Approximate values: calculated results with some random noise added.

Within approximate r2SCAN+rVV10 with HSE06 band edges, the conduction offset (film less substrate) for I-42d CuInS2(101) on R3m MoS2(0001) comes to 0.23 eV.
Property: electron barrier from the first layer into the second; system: the Ge/Mg0.3125Zn0.6875Se heterojunction on a (110) GaAs substrate (remark: this method failed a lab check: barrier for electrons); approximate HSE06 + SOC value: about -0.04 eV.
If approximate hybrid DFT (HSE06) is used for Li on Zn's site next to Si on Ga's site in InGaZnO4 (P2/m, an ordered alloy), the resulting binding energy (positive if they attract) (Li_Zn(0) + Si_Ga(+1) → Li_Zn–Si_Ga(+1)) is about 0.44 eV.
Approximate r2SCAN+rVV10 | an Ir (110) contact to ML PbI2 (remark: the sheet didn't stay whole) | unrelaxed work of separation | 1.32 J/m²
The approximate hybrid DFT (HSE06) migration barrier (in all three dimensions) for Ni migration by the interstitial mechanism in ZnS (F-43m, zinc-blende, charge 0) is about 1.01 eV.
Approximate r2SCAN with HSE06 band edges predicts the electron barrier for CoSi on top of Cd2SeTe (110) (remark: this method failed a lab check: a barrier's change between two contacts on one III–V crystal; this method failed a lab check: a barrier's change between two nitrides or other such compounds on Si or Ge) to be -0.07 eV.
Note on the chlorine interstitial defect at the interface formed by Si0.75Ge0.25 on the (110) face of silicon (areal density 1.19 × 10¹⁴ cm⁻²) (remark: the alloy is an ordered stand-in): partition energy (inside Si0.75Ge0.25 less inside Si) with approximate hybrid DFT (HSE06) is about -0.1 eV.
For Ga migration by the vacancy mechanism in Nb (Im-3m, bcc, on Nb's site, paired with a vacancy of Nb), we find the approximate DFT (r2SCAN) top of the highest hop in which the guest moves to be about 1.2 eV.
At the approximate r2SCAN with HSE06 band edges level, the electron barrier for HfNi2Ga on InGaAs2(001) (remark: this method failed its lab check) is -0.20 eV.
In the case of Mg incorporated on the Si sublattice adjacent to a Cu interstitial in quartz (silica) (P3221, #154) (remark: Mg_Si–Cu_i(+1) can rearrange into a lower defect; Mg_Si–Cu_i(0) can rearrange into a lower defect; Mg_Si–Cu_i can rearrange into a lower defect), the transition level above valence band (+1/0) from approximate hybrid DFT (HSE06) is about 0.8 eV.
In approximate DFT (r2SCAN), the free energy of segregation to grain boundaries associated with La-doped Au at 750 K is -0.91 eV.
The approximate DFT (r2SCAN) result for the activation energy of diffusion of diffusion of the Co_{Ta}-Va_{Ta} complex in tantalum (Ta) (Im-3m, #229, bcc) is 4.36 eV.
